Estimates from a network trained on simulations for real and hypothetical materials

With ML-HSE, we obtain for Cs2CoS2 [#72] an electronic polarizability αe of 18.6 Å³ per formula unit.
Calculations on Cd2Co4Si3P [#99] with ML-r²SCAN yield a longitudinal acoustic velocity of 5.84 km/s.
Calculations on Sc2IrCo2 [#15] with ML-r²SCAN yield a lowest bulk plasmon energy of 12.5 eV.
With ML-r²SCAN, we obtain for InTa6Te8 [#174] a DOS at the Fermi level (SOC included) of 0.322 per eV per atom.